Surrogate-model predictions for known or invented materials (not first-principles results):

Compound & Functional & Predicted band gap E$_{g}$ of the second layer [eV] \\
\hline
AlSb$_{0.25}$As$_{0.75}$/InP heterojunction (substrate: InAs(110)) & ML-HSE06 + SOC & 0.86 \\
AlAs/In$_{0.0625}$Al$_{0.1875}$Ga$_{0.75}$As$_{0.5}$P$_{0.5}$ heterojunction (substrate: GaAs(110)) & ML-HSE06 + SOC & 1.84 \\